Crystal & Space group & Theory & Hole DOS mass m_dh [m0] \\
\hline
Rb2In3 & I4/mmm, tetragonal & ML-r2SCAN & 2.25 \\
Bi6MgO8(SO4)2 & C2, monoclinic & ML-r2SCAN & 7.0 \\
CuSeCN & R3m, rhombohedral & ML-r2SCAN & 1.92 \\
C17H16S & P2_1, monoclinic & ML-r2SCAN+rVV10 & 8.1 \\
Bi25CoSe39 & P1, triclinic & ML-r2SCAN & 2.18 \\
K6CdF8 & Fm-3m, cubic & ML-r2SCAN & 32.1 \\
Sr8Zn4Ge5Si3O28 & P1 & ML-r2SCAN & 9.8 \\
C16H13BrP2O2 & P-1, triclinic & ML-r2SCAN+rVV10 & 8.8 \\